# Approximate values from a learned model for possibly hypothetical materials

[ML-r²SCAN+rVV10] KLiHf3Ni2Te3S4 (0 1 0) (Fmm2, No. 42): ionization energy = 2.5 eV
[ML-r2SCAN] AlSn2Ge2NbO12 (0 1 0) (Cmm2, No. 35): ionization energy = 7.7 eV
[ML-r²SCAN+rVV10] ZnGaSeS (11-20) (R3m, No. 160): ionization energy = 5.7 eV
[ML-r2SCAN] K2PtO2 (Immm), (010) surface: ionization energy = 2.6 eV
[ML-r2SCAN] TlNdSe2 (01-18) (R-3m, No. 166) (remark: 4f levels left out): ionization energy = 4.7 eV
[ML-r2SCAN] CaMgS2 (10-11) (P3m1, No. 156): ionization energy = 5.4 eV
[ML-r2SCAN] CaSnAsO5 (1 1 0) (P-1, No. 2): ionization energy = 6.1 eV
[ML-r2SCAN] SrCdP4O12 (1 2 1) (P2_1/c, No. 14): ionization energy = 7.7 eV
[ML-r2SCAN] GeMgF6 (0 2 1) (Pccn, No. 56): ionization energy = 10.0 eV
[ML-r²SCAN+rVV10] BaLu2InRe3Se8 (Pc), (010) surface: ionization energy = 4.3 eV
[ML-r²SCAN+rVV10] Rb2SrF4 (0001) (R-3, No. 148): ionization energy = 6.4 eV
[ML-r²SCAN+rVV10] Tl2SeO3 (P-3), (210) surface: ionization energy = 5.3 eV